# Surrogate-model predictions for possibly hypothetical materials (not simulated directly)

Crystal, Space group, System, Functional, Remark, Result
amorphous Zr₁₁As₅₁Te₁₁Se₂₇ (at.%), -, -, ML-r2SCAN with HSE06's shift, a learned potential made the glass; this method failed a lab check, predicted Tauc gap 1.11 eV
interface between largely disordered HfNi and ZrO₂, -, -, ML-r2SCAN meta-GGA, a learned potential made the glass; this method failed a lab check, effective work function 3.63 eV
(0001) NaAgSiF₆ surface, P-31c, -, ML-r2SCAN meta-GGA, -, surface energy 0.28 J/m2
K2Ga4As4S7, C2/m, Ga vacancy, ML-HSE06 hybrid DFT, further charges may be stable, transition level above valence band (0/-1) 0.49 eV
Im-3m Ta(100) on I-42d CdGeAs2(110), -, -, ML-r2SCAN+rVV10 with HSE06 band edges, this method failed a lab check, electron barrier 0.09 eV
amorphous (Al₂O₃)₀.₄₉₂(MgO)₀.₃₈₇(Ga₂O₃)₀.₁₂₁, -, -, ML-r2SCAN meta-GGA, a learned potential made the glass, predicted gap with tail states 3.67 eV
BiYO3, C2/c, "Y on Bi's site, in the growth that favours it most", ML-r2SCAN with HSE06 band edges, further charges may be stable, formation energy with Fermi level in mid gap 0.55 eV
Bi₂TeO₆, P2₁/c, -, ML-r2SCAN meta-GGA, -, bulk modulus 35.9 GPa
ZrOs, Pm-3m, (310) surface, ML-DFT (PBEsol), -, work function 3.59 eV
CdCa7Se8, R3m, -, ML-r2SCAN+rVV10, -, energy of formation -2.06 eV/atom
amorphous Si₂₆S₇₄ (at.%), -, -, ML-r2SCAN+D3, a learned potential made the glass, predicted gap without tail states 3.03 eV
Li₂MgCl₄, Cmmm, -, ML-r2SCAN+U, -, mean electron mass 0.44 m_e
rhombohedral SrCN₂(01-12) contacted by pyrochlore Bi₂Ir₂O₇(111), -, -, ML-r2SCAN+rVV10 with HSE06 band edges, this method failed a lab check, electron barrier 2.45 eV
"In₀.₃₁₂₅Ga₀.₆₈₇₅As₀.₆₈₇₅P₀.₃₁₂₅/AlAs₀.₆₂₅P₀.₃₇₅ heterojunction, coherently strained to (001)-oriented AlAs₀.₁₂₅P₀.₈₇₅", -, -, ML-HSE06+SOC, this method failed a lab check, electron barrier from the first layer into the second -0.21 eV
(20-21) Y₂ScN₃ surface, P-3m1, from the bulk band edges, ML-HSE06 hybrid DFT, -, ionization energy 3.42 eV
amorphous Hf83B17 oxynitride with 13% N, -, -, ML-r2SCAN+rVV10, a learned potential made the glass, Young's modulus 144 GPa